At the ML-r2SCAN level, Ca3 Dy1 Ir3 Ru5 Si8 (No. 119) shows a bare plasma frequency ω$_{pl}$ of 3.28 eV.
According to ML-HSE06, GaScAl2O6 (P1) (remark: without LO-TO splitting) has a highest phonon wavenumber at q = 0 (without LO–TO splitting) of 746 cm^-1.
At the ML-HSE06 level, Li1 Lu2 Na1 O4 (No. 160) shows an ε(0) of 17.4.
At the ML model of a learned potential level, amorphous 90.7SiO$_{2}$·9.3La$_{2}$O$_{3}$ shows a density of 2.89 g/cc.
At the ML-r²SCAN+rVV10 level, amorphous 72La$_{2}$O$_{3}$·28Nb$_{2}$O$_{5}$ (remark: a learned potential made the glass) shows a formation energy per atom of -3.52 eV/atom.
According to ML-r2SCAN, Ga solute in Ag at 750 K has a grain boundary segregation free energy of -0.19 eV.
According to ML-r²SCAN on a learned potential's paths, Ge$_\text{i}$ diffusion in Ge2 O4 Ti1 (No. 91) (ion charge: 2, path: the easiest) has a barrier height for migration of 0.42 eV.
According to ML-r²SCAN with hybrid band edges, a-Dy$_{0.5}$Tb$_{0.5}$O$_{1.09}$N$_{0.27}$ in contact with Si (remark: a learned potential made the glass; this method failed a lab check; 4f levels left out) has a conduction-band offset ΔE$_{c}$ (insulator relative to the semiconductor) of 1.23 eV.